Estimates for ideal, clean interfaces

Task: estimate the estimated r2SCAN+rVV10 result for a film of Fm$\bar{3}$m Co$_2$MnSn (110) on P4$_2$/mnm GeO$_2$ (100) (remark: this method failed a lab check: work of separation).
Answer: ideal work of separation 1.5 J m-2

Q: What does estimated r2SCAN+rVV10 give for Fm-3m Al(110) on Cmcm NbB(010)?
A: The ideal work of separation is 3.8 J m-2.

Q: What does estimated r2SCAN+rVV10 give for a film of Pnma Cr$_3$C$_2$ (001) on F$\bar{4}$3m ZnTe (100) (remark: this method failed a lab check: work of separation)?
A: The ideal work of separation is 1.9 J m-2.

Q: What does estimated r2SCAN+rVV10 give for P63/mmc ZrNi3(0001) on I41/amd NbBO4(110) (remark: this method failed a lab check: work of separation)?
A: The ideal work of separation is 2.3 J m-2.